Ca2HfBi2O7 in P1 by ML-r²SCAN -> εs 20.9
TlTa3F9 in P-3 by ML-r2SCAN+U and HSE06 -> εs 9.3
La2InGaO6 in P2_1/c by ML-r²SCAN -> εs 23.7
Na2AgCu3O6 in P2_1/c by ML-r2SCAN+U and HSE06 -> εs 9.4
Rb2TeCl4 in I4/mmm by ML-r2SCAN+rVV10 and HSE06 -> εs 7.1
Be5Cd5Sn10As12P8 in I-42m by ML-r2SCANh -> εs 13.2
HfMo2O8 in C2/m by ML-r2SCAN+rVV10 -> εs 15.6
Gd2Ni(CrO4)2(WO3)2 in P-1 by ML-r2SCAN and HSE06 -> εs 16.1
Rb7NaTa8O16F16 in P1 by ML-r2SCANh -> εs 18.0
CsTa(PO4)2 in C2/m by ML-r²SCAN -> εs 9.0
CrAgTeWO8 in P3 by ML-r2SCAN+U and HSE06 -> εs 13.4
Fe(SeO4)F in C2/c by ML-r2SCAN+U and HSE06 -> εs 9.8
NaLaMgTeO6 in P2_1 by ML-r²SCAN -> εs 14.2
FeGa2S4 in P-3m1 by ML-HSEsol -> εs 9.2
Ba3Al13InMo2S24 in P2_1 by ML-r2SCANh -> εs 12.2
Zn3Ni2Ge5O15 in P2_1 by ML-r2SCANh -> εs 8.4
K2CuMn2(SH)S3 in Amm2 by ML-r2SCANh -> εs 7.9
Sr6Ce6Sn2Se3N12 in Imm2 by ML-r²SCAN -> εs 30.6
Bi2Sn2Te5 in P-3m1 by ML-r2SCAN and r2SCAN+rVV10 -> εs 182
Al2Cr2In2O9 in Cmcm by ML-r2SCAN+U and HSE06 -> εs 11.5
Hf2Be3Cu6Si3O16 in P-42_1m by ML-r²SCAN -> εs 11.5
La2PdSiO6 in P-31m by ML-r²SCAN -> εs 21.4
SnAs2O6 in P-31m by ML-r²SCAN -> εs 22.6
C2H12F6N2O6Ge2Po2 in P-1 by ML-r2SCAN+rVV10 and HSE06 -> εs 7.1